Estimates, from a fitted model

# ML-estimated stiffness coefficient C44 [GPa]; ML-estimated total thermal conductivity [W/(m K)]
Ti0.92Zr0.08N0.94, 180 48
B2Co2NY, 90 22
CCo2Si2Y, 90 19
Al0.8Fe0.632Co5.688Nb0.88, 110 20
P2_13 As0.04P1.96, 8 12
PbMg0.28Nb0.72O3, 64 1.3
Mg0.4Bi1.6Te3, 26 0.9
Mn0.92Cu0.08Al2O4, 130 9
AlPS5Sn, 19 1.4
Nb0.81Mo0.19, 30 50
CdCo2Br, 16 7.2
FISn, 7.1 0.9
Ru0.8Ir0.2O2, 110 32
Rb2S6SnW, 11 0.9
V0.8Cr0.2, 41 33
Zr0.9La0.1Te1.909, 19 1.6